ML-r²SCAN+rVV10 predicts that the (010) surface plane of Cs₃TlBi₂ [Ibam, No. 72] has an ionization energy of 2.24 eV.

ML-r²SCAN+U gives the (301) surface plane of RbKMnV₂O₇ [P4₂/mnm, No. 136] an ionization energy of 4.53 eV.